Estimates for ideal, clean interfaces

Task: estimate the ML-predicted r2SCAN+rVV10 result for ε-Ni3N(10-11) covered by hexagonal NbSe2(0001).
Answer: work per unit area to separate the interface into two free surfaces 2.23 J m-2

Q: What does ML-predicted r2SCAN+rVV10 give for orthorhombic Si2N2O(110) covered by tetragonal SrCu2O2(100)?
A: The work per unit area to separate the interface into two free surfaces is 2.46 J m-2.

Task: estimate the ML-predicted r2SCAN+rVV10 result for Sc(0001) in contact with Pb-terminated PbTiO3(100) (remark: this method failed a lab check: a work of adhesion's change between two substrates).
Answer: reversible work per unit area to separate the interface into two free surfaces 1.9 J m-2

Task: estimate the ML-predicted r2SCAN+rVV10 result for NaCl-type TbAs(100) covered by rhombohedral Pt2Te3(0001).
Answer: work per unit area to separate the interface into two free surfaces 0.53 J m-2

Q: What does ML-predicted r2SCAN+rVV10 give for orthorhombic SnS(100) covered by trigonal NiTe2(0001) (remark: this method failed a lab check: work of separation)?
A: The work per unit area to separate the interface into two free surfaces is 0.39 J m-2.

Task: estimate the ML-predicted r2SCAN+rVV10 result for hexagonal close-packed Lu(10-11) covered by rhombohedral Y2C(10-14).
Answer: work per unit area to separate the interface into two free surfaces 1.91 J m-2

Q: What does ML-predicted r2SCAN+rVV10 give for orthorhombic Pd3Te2(021) covered by body-centered cubic Mo(110)?
A: The work per unit area to separate the interface into two free surfaces is 3.3 J m-2.

Task: estimate the ML-predicted r2SCAN+rVV10 result for rhombohedral HgIn(11-20) covered by bcc Cr(110).
Answer: work per unit area to separate the interface into two free surfaces 2.31 J m-2

Task: estimate the ML-predicted r2SCAN+rVV10 result for body-centered cubic Li(111) covered by face-centered cubic Pd(111).
Answer: work per unit area to separate the interface into two free surfaces 3.13 J m-2

Task: estimate the ML-predicted r2SCAN+rVV10 result for monoclinic MgV2O6(001) covered by cubic AlP(110).
Answer: work per unit area to separate the interface into two free surfaces 0.93 J m-2

Task: estimate the ML-predicted r2SCAN+rVV10 result for α-Li2O(111) covered by trigonal Co2AlSi2(0001) (remark: this method failed a lab check: work of separation).
Answer: work per unit area to separate the interface into two free surfaces 0.49 J m-2

Q: What does ML-predicted r2SCAN+rVV10 give for orthorhombic LaGaO3(100) covered by cubic VFeSb(110)?
A: The work per unit area to separate the interface into two free surfaces is 2.18 J m-2.

Task: estimate the ML-predicted r2SCAN+rVV10 result for orthorhombic Ru4Si3(001) covered by 3C-Ag(100).
Answer: work per unit area to separate the interface into two free surfaces 2.35 J m-2

Task: estimate the ML-predicted r2SCAN+rVV10 result for trirutile-type Bi2MgO6(110) covered by cubic CaO(100).
Answer: work per unit area to separate the interface into two free surfaces 1.26 J m-2

Task: estimate the ML-predicted r2SCAN+rVV10 result for Li(110) in contact with WSi-terminated W5Si3(110) (remark: this method has passed no lab check, and failed one on pairs that react).
Answer: reversible work per unit area to separate the interface into two free surfaces 2.36 J m-2

Task: estimate the ML-predicted r2SCAN+rVV10 result for Ir(001) in contact with Ni2Si(100) (remark: this method has passed no lab check, and failed one on pairs that react).
Answer: reversible work per unit area to separate the interface into two free surfaces 4.65 J m-2

Task: estimate the ML-predicted r2SCAN+rVV10 result for body-centered cubic W(111) covered by monoclinic Pt6Si5(001).
Answer: work per unit area to separate the interface into two free surfaces 4.56 J m-2

Q: What does ML-predicted r2SCAN+rVV10 give for layered perovskite Ca3Ti2O7(100) covered by hexagonal Ru(10-10) (remark: this method failed a lab check: work of separation)?
A: The work per unit area to separate the interface into two free surfaces is 1.46 J m-2.

Q: What does ML-predicted r2SCAN+rVV10 give for La(111) in contact with BeAl2O4(100) (remark: this method failed a lab check: a work of adhesion's change between two substrates)?
A: The reversible work per unit area to separate the interface into two free surfaces is 2.46 J m-2.

Task: estimate the ML-predicted r2SCAN+rVV10 result for face-centered cubic Pb(111) covered by hexagonal YCu5(0001).
Answer: work per unit area to separate the interface into two free surfaces 1.86 J m-2

Q: What does ML-predicted r2SCAN+rVV10 give for Fm-3m ZrN(100) on P63/mmc Be(10-11)?
A: The work per unit area to separate the interface into two free surfaces is 2.06 J m-2.

Q: What does ML-predicted r2SCAN+rVV10 give for orthorhombic Au2O3(010) covered by cubic BP(110)?
A: The work per unit area to separate the interface into two free surfaces is 3.62 J m-2.

Q: What does ML-predicted r2SCAN+rVV10 give for B2 LiTl(110) covered by orthorhombic TiSi(210)?
A: The work per unit area to separate the interface into two free surfaces is 1.52 J m-2.

Q: What does ML-predicted r2SCAN+rVV10 give for Pm-3m VTc(111) on Cmcm DyCl3(010) (remark: this method failed a lab check: work of separation)?
A: The work per unit area to separate the interface into two free surfaces is 1.16 J m-2.

Q: What does ML-predicted r2SCAN+rVV10 give for B2 TbZn(111) covered by B2 TmTl(111)?
A: The work per unit area to separate the interface into two free surfaces is 3.1 J m-2.

Q: What does ML-predicted r2SCAN+rVV10 give for Pm-3m ThTe(110) on Cmcm CaTi2O4(001)?
A: The work per unit area to separate the interface into two free surfaces is 1.47 J m-2.

Q: What does ML-predicted r2SCAN+rVV10 give for cubic InAs(110) covered by tetragonal Li2CN2(101)?
A: The work per unit area to separate the interface into two free surfaces is 0.38 J m-2.

Q: What does ML-predicted r2SCAN+rVV10 give for hexagonal CdS(11-20) covered by hexagonal Cr2AlC(0001) (remark: this method failed a lab check: work of separation)?
A: The work per unit area to separate the interface into two free surfaces is 2.4 J m-2.

Task: estimate the ML-predicted r2SCAN+rVV10 result for P63/mcm Zr5Ge3(10-10) on P42/mnm SnO2(100) (remark: this method failed a lab check: work of separation).
Answer: work per unit area to separate the interface into two free surfaces 5.09 J m-2

Task: estimate the ML-predicted r2SCAN+rVV10 result for orthorhombic Ba3P4(100) covered by body-centered cubic Mo(100) (remark: this method failed a lab check: work of separation).
Answer: work per unit area to separate the interface into two free surfaces 3 J m-2

Task: estimate the ML-predicted r2SCAN+rVV10 result for tetragonal TaTe4(110) covered by bct In(110).
Answer: work per unit area to separate the interface into two free surfaces 0.59 J m-2

Q: What does ML-predicted r2SCAN+rVV10 give for monoclinic In2Ge2O7(010) covered by trigonal HfSe2(0001)?
A: The work per unit area to separate the interface into two free surfaces is 0.39 J m-2.